Machine-learning estimates for materials that may not exist.

ordered La2Mg0.5Zn0.5S4 (R3m); ML-HSE06; estimated band gap E_g: 2.71 eV
Gd4N2Se3 (C2/m); ML-HSE06; estimated band gap E_g: 2.17 eV
Ba2In19Sn9Pd3Au4 (Cm); ML-HSE06; estimated band gap E_g: 0.00 eV
CaVRuP2 (I-4m2); ML-HSE06; estimated band gap E_g: 0.00 eV
Li2MgInF7 (Pnma); ML-HSE06; estimated band gap E_g: 7.43 eV
CoS(SH) (Pnma); ML-HSE06; estimated band gap E_g: 1.79 eV
Ra5Ag10HfSi4S20 (I222); ML-HSE06; estimated band gap E_g: 1.92 eV
CeYTlI2Br4 (P2/m); ML-HSE06; estimated band gap E_g: 2.43 eV